ML estimates:

[ML-r²SCAN+rVV10 with HSE06 band edges] Co(0001)/Bi2O3(−101) interface: electron barrier = 1.40 eV
[ML-DD-r²SCANH with spin-orbit coupling] PbHg2O2 in R-3m: estimated band gap = 1.00 eV